Surrogate-model predictions

monoclinic HfO2, Se on O's site next to interstitial F by ML-estimated HSE06 (remark: shallow levels aren't counted) => +6/+5 charge-state transition energy above the VBM 0.15 eV
wurtzite GaN, O on N's site next to W on Ga's site by ML-predicted HSE06 (remark: shallow levels aren't counted) => transition level above valence band (+1/0) 2.96 eV
m-ZrO2, 1NN complex of a single Si atom replacing Zr with the Mn-on-Zr substitution by surrogate HSE06 (remark: shallow levels aren't counted) => energy of the +3/+2 transition above the valence band top 0.44 eV
α-Al2O3, complex of In on the Al sublattice and the Na_Al substitutional defect at nearest-neighbour separation by ML-estimated HSE06 (remark: shallow levels aren't counted) => +2/+1 level relative to the VBM 0.18 eV